## C2H12F6N6Si [No. 2]
ML-r2SCAN+rVV10 shifted to the HSE06 gap results
589 nm refractive index: 1.52

## C12H16B2Mg [P21/c]
ML-r2SCAN+rVV10 shifted to the HSE06 gap results
589 nm refractive index: 1.80

## Cs2SnMo3O12 [C2]
ML-r2SCAN shifted to the HSE06 gap results
589 nm refractive index: 1.94

## KFeTe2 [Immm]
ML-r2SCAN+rVV10 shifted to the HSE06 gap results
589 nm refractive index: 3.44